MgAlSiN₃ (Cc) by ML-r2SCAN shifted to the HSE06 gap => Δn at 589 nm 0.028